{"compound": "InYBa2Se5", "space_group": "Cmc21", "method": "ML-r2SCAN+rVV10", "remark": "without LO-TO splitting", "top zone-centre optical mode [cm-1]": 253}
{"compound": "In0.125Ga0.875As/In0.1875Ga0.8125As on GaAs0.875Sb0.125(110)", "method": "ML-HSE06 + SOC", "remark": "this method failed a lab check", "conduction-band edge of the second layer above that of the first layer [eV]": -0.02}